Values estimated by a neural network for possibly hypothetical materials (not first-principles results):

ML-r2SCAN run on tetragonal Br1 P1 S2 Zn4 (space group I-42m) finished: hole effective mass = 0.77 m₀
ML-r2SCAN with HSE06 band edges run on PuSiTe3 (space group P21/c), Si vacancy, in the growth that favours it most (remark: further charges may be stable) finished: defect formation enthalpy with the Fermi energy at midgap = 1.08 eV
ML-r2SCAN run on tetragonal In1 Ni2 O7 Y1 (space group P4122) finished: estimated E_gap = 0.96 eV
ML-r2SCAN+rVV10 run on InOBr (2L) (remark: this method failed a lab check) finished: work of separation W_sep = 0.214 J/m^2
ML-r2SCAN run on triclinic Ba2 Lu2 O5 (space group P1) finished: static dielectric constant ε0 = 18.5
ML-r2SCAN on a learned potential's paths run on tetragonal Al1 As2 Ga1 (space group P-4m2), V_{Al} migration, ion charge: 3, path: the easiest finished: diffusion barrier = 1.87 eV
ML-r2SCAN+rVV10 run on orthorhombic La10 Pd5 Ru2 Te11 (space group Cmcm) finished: estimated E_gap = 0.00 eV
ML-r2SCAN+U+rVV10 run on monoclinic Br8 Fe2 In1 (space group C2/m) finished: hole effective mass = 7.4 m₀